Estimated by a model fitted to DFT

ML-estimated HSE gives Ba on Si's site next to C on Si's site in 4H-SiC (P63mc) a binding energy (positive if they attract) (Ba_Si(+1) + C_Si(0) → Ba_Si–C_Si(+1)) of 1.44 eV.

ML-estimated HSE predicts that the complex formed by a vanadium interstitial defect and tin on the indium site in IGZO (InGaZnO4) (P2/m, monoclinic) (ordered arrangement of the alloy atoms) has a binding energy (positive if they attract) (between neutral defects) of 0.02 eV.

ML-estimated HSE gives the complex formed by a carbon interstitial defect and rhenium on the zinc site in wurtzite zinc oxide (P63mc, hexagonal) a binding energy (positive if they attract) (between neutral defects) of 0.79 eV.

estimated HSE gives the complex formed by a copper interstitial defect and niobium on the calcium site in α-calcium fluoride a binding energy (positive if they attract) (Nb_Ca(0) + Cu_i(-1) → Nb_Ca–Cu_i(-1)) of 1.28 eV.

ML-HSE gives the complex formed by strontium on the hafnium site and scandium on the hafnium site in hafnium silicate (HfSiO4) (I41/amd, tetragonal) a binding energy (positive if they attract) (between neutral defects) of 0.61 eV.

surrogate HSE gives Al on Hf's site next to Sb on Hf's site in HfZrO4 (Pc) (an ordered alloy) a binding energy (positive if they attract) (Al_Hf(+1) + Sb_Hf(+1) → Al_Hf–Sb_Hf(+2)) of 0.15 eV.

surrogate HSE predicts that the complex formed by silicon on the nitrogen site and iodine on the nitrogen site in w-aluminum nitride has a binding energy (positive if they attract) (Fermi level at the valence band's top) of -1.88 eV.

surrogate HSE predicts that the complex formed by nickel on the magnesium site and aluminum on the magnesium site in B1 magnesium oxide has a binding energy (positive if they attract) (Fermi level at the valence band's top) of -0.69 eV.